# Values estimated by a neural network (not calculations)

When a PtCoO2(01-12)/ScBO3(10-14) Schottky contact, lattice match 2 is calculated with ML-r2SCAN+rVV10 with HSE06 band edges (remark: this method failed a lab check), the n-type Schottky barrier is 2.89 eV.
When a NbIr(100)/La2O2S(0001) Schottky contact is calculated with ML-r2SCAN+rVV10 with HSE06 band edges (remark: this method failed a lab check), the n-type Schottky barrier is 0.89 eV.
When a W2B(001)/MgO(100) Schottky contact, lattice match 2 is calculated with ML-r2SCAN+rVV10 with HSE06 band edges (remark: this method failed a lab check), the n-type Schottky barrier is 2.79 eV.
When a bcc W(110)/Rb2CaH4(001) Schottky contact is calculated with ML-r2SCAN+rVV10 with HSE06 band edges (remark: this method failed a lab check), the n-type Schottky barrier is 0.87 eV.
When a TiSe2(0001)/SrF2(111) Schottky contact is calculated with ML-r2SCAN+rVV10 with HSE06 band edges (remark: this method failed a lab check), the n-type Schottky barrier is 5.11 eV.
We ran ML-r2SCAN+rVV10 with HSE06 band edges on a PrB6(111)/hexagonal GaN(11-20) Schottky contact, lattice match 2 (remark: this method failed a lab check; 4f levels left out) and found that its n-type Schottky barrier is 0.89 eV.
When Pnma SrRuO3(100) on F-43m GaAs(110) is calculated with ML-r2SCAN+rVV10 with HSE06 band edges (remark: this method failed a lab check), the n-type Schottky barrier is 1.05 eV.
When an Ir(111)/NaYS2(10-14) Schottky contact is calculated with ML-r2SCAN+rVV10 with HSE06 band edges (remark: this method failed a lab check), the n-type Schottky barrier is 1.01 eV.
When a Nb(110)/GdTaO4(001) Schottky contact is calculated with ML-r2SCAN+rVV10 with HSE06 band edges (remark: this method failed a lab check; 4f levels left out), the n-type Schottky barrier is 1.31 eV.
When a ZrSiS(001)/CaZn2P2(0001) Schottky contact is calculated with ML-r2SCAN+rVV10 with HSE06 band edges (remark: this method failed a lab check), the n-type Schottky barrier is 1.50 eV.
When a NiSb2(110)/cubic ZnS(110) Schottky contact is calculated with ML-r2SCAN+rVV10 with HSE06 band edges (remark: this method failed a lab check), the n-type Schottky barrier is 1.62 eV.
We ran ML-r2SCAN+rVV10 with HSE06 band edges on a Bi2Ir2O7(100)/Ca3V2O8(100) Schottky contact (remark: this method failed a lab check) and found that its n-type Schottky barrier is 1.65 eV.
When P42/mnm IrO2(110) on P42/mnm MnF2(100) is calculated with ML-r2SCAN+rVV10 with HSE06 band edges (remark: this method failed a lab check), the n-type Schottky barrier is 2.87 eV.
We ran ML-r2SCAN+rVV10 with HSE06 band edges on a TiC(100)/V2O5(001) Schottky contact (remark: this method failed a lab check) and found that its n-type Schottky barrier is 0.32 eV.
When a CrB4(100)/RaF2(111) Schottky contact is calculated with ML-r2SCAN+rVV10 with HSE06 band edges (remark: this method failed a lab check), the n-type Schottky barrier is 1.83 eV.
We ran ML-r2SCAN+rVV10 with HSE06 band edges on P42/mnm IrO2(100) on I-42d CuPN2(110) (remark: this method failed a lab check) and found that its n-type Schottky barrier is 2.12 eV.